Surrogate-model predictions

interface between Pd (111) and Y-terminated YB2 (11−21); ML-estimated r2SCAN+rVV10 (remark: this method has passed no lab check, and failed one on pairs that react); interfacial cleavage energy: 3.3 J m-2
Pm-3m ZrRh3(111) on P63mc BeO(0001)A; ML-estimated r2SCAN+rVV10 (remark: this method failed a lab check: work of separation); work of separation (WoS): 2 J m-2
Zr (10-10)/AuSn (10-11); ML-estimated r2SCAN+rVV10; work of separation (WoS): 3 J m-2
Ni3N (0001)/Ni2Ge (101); ML-estimated r2SCAN+rVV10; work of separation (WoS): 3.9 J m-2
interface between Co (0001) and SnO2 (101); ML-estimated r2SCAN+rVV10 (remark: this method failed a lab check: a work of adhesion's change between two substrates); interfacial cleavage energy: 2.3 J m-2
I4/mcm CuAl2(211) on Fm-3m Co(100); ML-estimated r2SCAN+rVV10; work of separation (WoS): 4.2 J m-2
Ta (100)/ZnSnO3 (11-20); ML-estimated r2SCAN+rVV10 (remark: this method failed a lab check: work of separation); work of separation (WoS): 3.9 J m-2
PdSi (101)/CaHBr (001); ML-estimated r2SCAN+rVV10 (remark: this method failed a lab check: work of separation); work of separation (WoS): 0.3 J m-2
rock-salt NbN (100)/OsSi (100); ML-estimated r2SCAN+rVV10 (remark: this method failed a lab check: work of separation); work of separation (WoS): 3.5 J m-2
Pm-3m ZrIr3(100) on P42/mnm IrO2(101); ML-estimated r2SCAN+rVV10; work of separation (WoS): 4.3 J m-2
TiIr3 (111)/PdCoO2 (01-15); ML-estimated r2SCAN+rVV10; work of separation (WoS): 3.1 J m-2
BaZrO3 (100)/NaBr (100); ML-estimated r2SCAN+rVV10; work of separation (WoS): 1 J m-2
TaB2 (0001)/cubic La (100); ML-estimated r2SCAN+rVV10; work of separation (WoS): 3.8 J m-2
interface between W (110) and B-terminated ReB2 (0001); ML-estimated r2SCAN+rVV10 (remark: this method has passed no lab check, and failed one on pairs that react); interfacial cleavage energy: 4.9 J m-2
GaAs (110)/CaHBr (001); ML-estimated r2SCAN+rVV10; work of separation (WoS): 0.2 J m-2
Ti2GaN (0001)/Mg3Nb6O11 (0001); ML-estimated r2SCAN+rVV10 (remark: this method failed a lab check: work of separation); work of separation (WoS): 1.5 J m-2
V (100)/HgPo (110); ML-estimated r2SCAN+rVV10; work of separation (WoS): 3 J m-2
TmTl (100)/GaSb (100); ML-estimated r2SCAN+rVV10 (remark: this method failed a lab check: work of separation); work of separation (WoS): 2.3 J m-2
Nb (110)/TaBO4 (100); ML-estimated r2SCAN+rVV10 (remark: this method failed a lab check: work of separation); work of separation (WoS): 2.3 J m-2
IrAs3 (110)/BaSnO3 (110); ML-estimated r2SCAN+rVV10; work of separation (WoS): 1.8 J m-2
I-4 ZnGa2Se4(100) on R-3m AgScO2(0001); ML-estimated r2SCAN+rVV10; work of separation (WoS): 0.6 J m-2
Ta (100)/InGaO3 (10-12); ML-estimated r2SCAN+rVV10 (remark: this method failed a lab check: work of separation); work of separation (WoS): 3.5 J m-2
Pnma PdGe(011) on I4/mmm WSi2(101); ML-estimated r2SCAN+rVV10; work of separation (WoS): 2.2 J m-2
CoAl (110)/LaGaO3 (100); ML-estimated r2SCAN+rVV10 (remark: this method failed a lab check: work of separation); work of separation (WoS): 1.5 J m-2
Pmmn CuTe(001) on P-421c Pd4S(100); ML-estimated r2SCAN+rVV10; work of separation (WoS): 1.4 J m-2
Ti3SiC2 (0001)/VRh3 (110); ML-estimated r2SCAN+rVV10; work of separation (WoS): 5.4 J m-2
Cu (111)/FeSi (100); ML-estimated r2SCAN+rVV10 (remark: this method failed a lab check: work of separation); work of separation (WoS): 3.6 J m-2
Nb21S8 (100)/FeAl6 (100); ML-estimated r2SCAN+rVV10; work of separation (WoS): 2.7 J m-2
Cu6Sn5 (001)/Cu (111); ML-estimated r2SCAN+rVV10; work of separation (WoS): 2.4 J m-2
KCl (100)/CdGeAs2 (101); ML-estimated r2SCAN+rVV10; work of separation (WoS): 0.2 J m-2
Ti (10-11)/Ni2B (101); ML-estimated r2SCAN+rVV10; work of separation (WoS): 4.9 J m-2
hexagonal C (0001)/PrMg2 (111); ML-estimated r2SCAN+rVV10; work of separation (WoS): 0.8 J m-2